Machine-learning estimates, not calculations

compound  method  remark  work of separation [J/m^2]
film of P4₂/mnm RuO₂(110) on F-43m BP(100)  ML-predicted r2SCAN+rVV10  this method failed a lab check: work of separation  3.4
Fm-3m TiN(100) on Pm-3m NdCd(100)  ML-predicted r2SCAN+rVV10  -  1.6